Task: estimate the ML-r²SCAN result for amorphous Si₂₄.₅Mg₁₅O₅₃.₉N₆.₇ (remark: a learned potential made the glass).
Answer: formation energy -2.69 eV atom⁻¹

Task: estimate the ML-r²SCAN result for the (110) surface plane of O₂AgZn₇ in P4̄m2, No. 115.
Answer: surface energy per unit area 0.75 J/m^2

Q: What does ML-r²SCAN give for Mn₁₄VCo in P4/mmm, No. 123?
A: The plasma energy ħω_p is 3.52 eV.

Task: estimate the ML-r2SCAN+U+rVV10 result for Zn₂TiF₈ in C2/m, No. 12.
Answer: formation energy per atom -3.02 eV atom⁻¹

Q: What does an ML model of the study of adsorption in HSE06 (starting from r2SCAN+rVV10's structures) give for the (022̄1) surface plane of SiTi₄Te₈ in P3̄m1, No. 164?
A: The O adsorption energy (HSE06) is -0.84 eV.

Q: What does ML-r2SCAN+rVV10 with HSE06 band edges give for the point defect S(F) in SbOF in Pnma, No. 62 (remark: further charges may be stable)?
A: The charge-state transition level (0/−1) referenced to the VBM is 1.22 eV.

Q: What does ML-r²SCAN give for the (11-1) surface of LaDy3Nb12O36 in Cm (remark: 4f levels left out)?
A: The valence band maximum below the vacuum level is 7.01 eV.

Task: estimate the ML-r²SCAN result for amorphous Si₂₈.₈Al₅.₅O₆₅.₈ (remark: a learned potential made the glass).
Answer: formation energy -2.93 eV atom⁻¹